Estimates, from a fitted model

Table. ML-estimated C_11 [GPa].
ZnSb6Se10, 58
ErSm, 69
EuTi0.94Nb0.06O3, 320
Si0.8Sn0.2O2, 130
Ca2.99Mg0.01Fe1.93Al0.07Si3O12, 290
Fe0.46Ni0.54, 240
Ni3.09Mn0.91, 220
Pt2MnGa, 200
Mo0.9W0.1Se2, 190
Cs3In2I9, 19
FeNO3, 130
GaRh3, 270
K3LiCr2O8, 52
Gd2Ti2In, 110
CoSc2O4, 250
Sr0.43Ca0.57FeO2, 240
Ti0.77Mn0.23, 170
Fe3.7Ni3.3, 240
SbB2, 230
Li8Ta6O19, 200
Nb0.8Mo0.2, 270
VAg, 210
Mn0.1Pd0.9, 230
Sr1.62Ba0.38CoO2Cu2S2, 150